Co(0001) on NaTaO3(010) (orthorhombic perovskite structure) | ML-r²SCAN+rVV10 (remark: this method failed a lab check) | reversible work per unit area to separate the interface into two free surfaces: 0.72 J m-2
BiNb2O7 (P2, no. 3), Co in an interstitial position | an ML model of the study of a defect (r²SCAN+rVV10, against HSE06's band edges) (remark: further charges may be stable) | ΔE_f of the defect at midgap under optimal growth conditions for its formation: -0.27 eV
CuInW2O8 (C2/c, no. 15), substitutional Co on the Cu site | ML-DFT-HSE06 (remark: further charges may be stable) | (+/0) thermodynamic transition level above the valence band edge: 1.27 eV
Am3TaO7 (C2221, no. 20), calculated at 300 K | ML-DFT-r2SCAN | isotopically pure κ_ph: 2.64 W/mK
Ca2Rh3 (Cmce) | ML-DFT-r2SCAN | modulus of rigidity: 38.5 GPa
(10-17) La4TaAu2O12 surface (R-3, no. 148) | an ML model of the study of adsorption in HSE06 (starting from r²SCAN's structures) | HSE06-calculated hydrogen adsorption energy ΔE_H: -2.21 eV
GaSb0.9375As0.0625/AlSb0.5625As0.4375 heterostructure, pseudomorphic on In0.9375Ga0.0625P(001) | ML-HSE06 + SOC (remark: this method failed a lab check) | ΔE_v (GaAs0.0625Sb0.9375 relative to AlAs0.4375Sb0.5625): 0.83 eV
YMgCo2 (P2/m) | ML-DFT-r2SCAN | modulus of rigidity: 37.6 GPa
TiNb9C2N5 (P63/mmc) | ML-DFT-r2SCAN | bulk modulus: 281 GPa
RbPaTe3 (Pm-3m, no. 221) | ML-HSEsol | predicted VBM–CBM gap: 0.84 eV
(0 0 1) CeCl3F surface (C2/m, no. 12) | an ML model of the study of adsorption in HSE06+D4 (starting from r²SCAN+rVV10's structures) | adsorption energy E_ads of CO calculated using HSE06 with the D4 dispersion correction: -0.12 eV
SrY4Rh5 (P4/mmm, no. 123) | ML-DFT-r2SCAN | formation energy per atom: -0.74 eV atom⁻¹